Values estimated by a neural network for possibly hypothetical materials

crystal; symmetry; functional; result
tetragonal ordered Rb0.5Na0.5TaO3; P4/mmm; ML-r²SCAN; electronic permittivity by r2SCAN 4.93
monoclinic La2OS2; P21/c; ML-HSE06; electronic permittivity 5.48
Na3TaSe4; P-421c; ML-r²SCAN; electronic permittivity by r2SCAN 4.32
Cs2AgV3O9; P213; ML-r²SCAN; electronic permittivity by r2SCAN 3.55
triclinic TaVBiO4F5; P-1; ML-r²SCAN; electronic permittivity 3.64
monoclinic CsMnHP3O10; C2; ML-r²SCAN+U+rVV10 and HSE06; electronic permittivity 2.68
Ca2Nd2Se5; P-3m1; ML-r²SCAN; electronic permittivity by r2SCAN 5.86
trigonal Sb2TlO6; P-31m; ML-HSE06; electronic permittivity 4.22